a-Ge₁₅As₄₂Si₁₇S₂₆ by an ML model of a learned potential => density (d) 3.44 g cm⁻³
amorphous Mg39As34Al19Ta8 oxide by an ML model of a learned potential => density (d) 3.90 g cm⁻³
amorphous As85Ti13Y2 oxynitride with 31% N by an ML model of a learned potential => density (d) 4.12 g cm⁻³
amorphous Si72Sc22Y6 oxide by an ML model of a learned potential => density (d) 2.63 g cm⁻³
a-As₂₄Ga₁₂Te₆₄ by an ML model of a learned potential => density (d) 5.38 g cm⁻³
a-As₂₂Ge₂₃Ga₂₀S₃₅ by an ML model of a learned potential => density (d) 4.02 g cm⁻³
a-Ge₂₃Ga₁₅Te₆₂ by an ML model of a learned potential => density (d) 5.26 g cm⁻³
amorphous 86.6SiO₂-7.2SrO-3.1Y₂O₃-3.1TiO₂ (mol%) by an ML model of a learned potential => density (d) 2.50 g cm⁻³
a-Sb₂₆Ge₂₆As₉Te₃₀S₉ by an ML model of a learned potential => density (d) 5.39 g cm⁻³
a-Si₂₃Ge₁₀Se₆₇ by an ML model of a learned potential => density (d) 3.24 g cm⁻³
a-Sb₄₂Ga₁₀Se₃₈S₁₀ by an ML model of a learned potential => density (d) 5.19 g cm⁻³
amorphous Si30Sb6Te64 by an ML model of a learned potential => density (d) 4.43 g cm⁻³